monolayer PbI2 on Tl(10-10) by ML-r2SCAN+rVV10 with HSE06 band edges (remark: this method failed a lab check) → Φ$_{Bn}$ -0.39 eV
GaTe monolayer/In (101) interface by ML-r2SCAN+rVV10 with HSE06 band edges (remark: this method failed a lab check) → Φ$_{Bn}$ 0.41 eV
BiOBr monolayer/Pt (111) interface by ML-r2SCAN+rVV10 with HSE06 band edges (remark: this method failed a lab check) → Φ$_{Bn}$ 0.19 eV
PtSe$_2$ monolayer/Pt$_3$Sn (111) interface by ML-r2SCAN+rVV10 with HSE06 band edges (remark: this method failed a lab check) → Φ$_{Bn}$ 0.95 eV
monolayer GeSe on Ag(100) by ML-r2SCAN+rVV10 with HSE06 band edges (remark: this method failed a lab check) → Φ$_{Bn}$ 0.73 eV
monolayer MoSSe (Se side down) on Ti3C2Cl2 by ML-r2SCAN+rVV10 with HSE06 band edges (remark: this method failed a lab check) → Φ$_{Bn}$ 1.00 eV
BiOBr monolayer/NiSi$_2$ (110) interface by ML-r2SCAN+rVV10 with HSE06 band edges (remark: this method failed a lab check) → Φ$_{Bn}$ -0.19 eV
ZrNCl monolayer/Ta (111) interface by ML-r2SCAN+rVV10 with HSE06 band edges (remark: this method failed a lab check) → Φ$_{Bn}$ -0.14 eV
monolayer arsenene on NiSi2(110) by ML-r2SCAN+rVV10 with HSE06 band edges (remark: this method failed a lab check) → Φ$_{Bn}$ 0.68 eV
α-In$_2$Se$_3$ monolayer (octahedral In down)/ZrTe$_2$ interface by ML-r2SCAN+rVV10 with HSE06 band edges (remark: this method failed a lab check) → Φ$_{Bn}$ -0.11 eV
Bi$_2$Se$_3$ monolayer/Ti$_2$CCl$_2$ interface by ML-r2SCAN+rVV10 with HSE06 band edges (remark: this method failed a lab check) → Φ$_{Bn}$ -0.57 eV
ZrNCl monolayer/In (101) interface by ML-r2SCAN+rVV10 with HSE06 band edges (remark: this method failed a lab check) → Φ$_{Bn}$ 0.16 eV
BiOI monolayer/TaS$_2$ interface by ML-r2SCAN+rVV10 with HSE06 band edges (remark: this method failed a lab check) → Φ$_{Bn}$ 1.22 eV
SnO monolayer/Y (0001) interface by ML-r2SCAN+rVV10 with HSE06 band edges (remark: this method failed a lab check) → Φ$_{Bn}$ 1.61 eV
α-In$_2$Se$_3$ monolayer (tetrahedral In down)/W (111) interface by ML-r2SCAN+rVV10 with HSE06 band edges (remark: this method failed a lab check) → Φ$_{Bn}$ 0.38 eV
WSSe monolayer (S side down)/NbSe$_2$ interface by ML-r2SCAN+rVV10 with HSE06 band edges (remark: this method failed a lab check) → Φ$_{Bn}$ 1.48 eV
WS$_2$ monolayer/RuAl (110) interface by ML-r2SCAN+rVV10 with HSE06 band edges (remark: this method failed a lab check) → Φ$_{Bn}$ 0.84 eV
PtSe$_2$ monolayer/NbC (100) interface by ML-r2SCAN+rVV10 with HSE06 band edges (remark: this method failed a lab check) → Φ$_{Bn}$ 0.55 eV
MoSi$_2$N$_4$ monolayer/Pt (100) interface by ML-r2SCAN+rVV10 with HSE06 band edges (remark: this method failed a lab check) → Φ$_{Bn}$ 1.31 eV
monolayer BiOBr on TiC(100) by ML-r2SCAN+rVV10 with HSE06 band edges (remark: this method failed a lab check) → Φ$_{Bn}$ -0.20 eV
monolayer PtSe2 on VS2 by ML-r2SCAN+rVV10 with HSE06 band edges (remark: this method failed a lab check) → Φ$_{Bn}$ 1.23 eV
WSi$_2$N$_4$ monolayer/NbN (100) interface by ML-r2SCAN+rVV10 with HSE06 band edges (remark: this method failed a lab check) → Φ$_{Bn}$ 0.07 eV
PtS$_2$ monolayer/Ag (100) interface by ML-r2SCAN+rVV10 with HSE06 band edges (remark: this method failed a lab check) → Φ$_{Bn}$ 0.82 eV
monolayer GaS on Sn(100) by ML-r2SCAN+rVV10 with HSE06 band edges (remark: this method failed a lab check) → Φ$_{Bn}$ 0.67 eV